Surrogate-model predictions for known or invented materials.

ML-DFT (r2SCAN) predicts that Hf4Cu3P8 [P-4m2, No. 115] has a volume-specific absorption cross-section σ_abs/V of a small sphere in H₂O (400–700 nm) of 13.1 μm²/μm³. ML-DFT (r2SCAN) gives Sr2GaSi [Amm2] a volume-specific absorption cross-section σ_abs/V of a small sphere in H₂O (400–700 nm) of 14.8 μm²/μm³. ML-DFT (r2SCAN) predicts that Bi3In2Al [P4/mmm, No. 123] has a volume-specific absorption cross-section σ_abs/V of a small sphere in H₂O (400–700 nm) of 9.1 μm²/μm³. ML-DFT (r2SCAN) gives In3Cu5Ag3F19 [Im-3] a volume-specific absorption cross-section σ_abs/V of a small sphere in H₂O (400–700 nm) of 2.55 μm²/μm³. ML-DFT (r2SCAN) gives YScAgAu [P4mm, No. 99] a volume-specific absorption cross-section σ_abs/V of a small sphere in H₂O (400–700 nm) of 30.0 μm²/μm³. ML-DFT (r2SCAN) gives TmCuIn [P-62m, No. 189] a volume-specific absorption cross-section σ_abs/V of a small sphere in H₂O (400–700 nm) of 16.2 μm²/μm³. ML-DFT (r2SCAN) predicts that PdPt2Hf9 [P4/mmm, No. 123] has a volume-specific absorption cross-section σ_abs/V of a small sphere in H₂O (400–700 nm) of 16.0 μm²/μm³. ML-DFT (r2SCAN) predicts that CaCo4RhP2 [Pnma] has a volume-specific absorption cross-section σ_abs/V of a small sphere in H₂O (400–700 nm) of 16.1 μm²/μm³.